At the ML-r2SCAN+U level, ErBi2O4I (space group P4/mmm) (at 300 K) shows a four-phonon percentage of the total scattering rate of heat-carrying phonons of 12.0.
According to ML-r2SCAN, rhombohedral SrRh2AgGa4 (space group R-3m) has an Im ε_inter at ħω = 1 eV of 27.5.
According to ML-r2SCAN+U+rVV10, NaIn2UBr6 (space group P31c) has a hole effective mass along the c axis of 20.3 mₑ.
According to ML-r2SCAN, triclinic Ni24Pt7AuGe30SiRh (space group P1) has a V/N of 14.2 A^3/atom.
At the ML-r2SCAN level, hexagonal K2W3O9(SeO3) (space group P63) shows a hole eff. mass (ab plane) of 7.6 mₑ.
According to ML-r2SCAN with spin–orbit coupling, tetragonal NaLiTe (space group P4/nmm) has a r2SCAN-calculated gap including spin-orbit effects of 2.81 eV.
At the ML-r2SCAN level, Sr3ZrF10 (space group Cmcm) shows an estimated dE_g^dir/d ln V of -1.08 eV.
According to ML-r2SCAN, GeSn2F12 (space group Pnnm) has a me*[001] of 0.56 mₑ.